# A fitted model's guesses for real and hypothetical materials (not first-principles results)

ML-r2SCAN run on (Li,Tb)Ox-inserted amorphous SiO2/HfO2 (inserted cations: 75% Li, 25% Tb) (remark: a learned potential made the glass; this method failed a lab check; the HfO2 is largely crystalline) finished: ΔVth = -0.77 V
ML-r2SCAN with HSE06 band edges run on Sr3WO6 (tristrontium tungstate) in P2_1/c, No. 14, substitutional holmium on the strontium site (remark: further charges may be stable; 4f levels left out) finished: transition level ε(+/0) measured from the VBM = 3.9 eV
ML-r2SCAN run on Ni5PdTe8 in F-43m, No. 216 finished: shear elastic modulus = 26 GPa
ML-r2SCAN+rVV10 with HSE06 band edges run on aluminum carbide (0001) contacted by titanium nitride (100) (remark: this method failed a lab check) finished: φBn = 0.5 eV
ML-r2SCAN run on amorphous Bi0.44Mo0.42Al0.14 (remark: a learned potential made the glass; the modulus is about 15% above a fully relaxed glass's) finished: Young's modulus E = 56 GPa
ML-r2SCAN run on rhodium ditelluride in contact with c-BN(001) finished: interfacial energy per unit area (γ_int) = 4.5 J/m^2
ML-r2SCAN run on amorphous Ta95Y5 oxynitride with 37% N (remark: a learned potential made the glass) finished: ΔE_form = -2.1 eV per atom
an ML model of the study of a defect (r2SCAN, against HSE06's band edges, with one trapped carrier's self-interaction removed) run on Ba3Sr9Bi4I4Br8 in P4/mmm, interstitial H (remark: further charges may be stable) finished: energy of formation of the defect with the Fermi energy at the gap centre, in the growth limit that favours it = 1.0 eV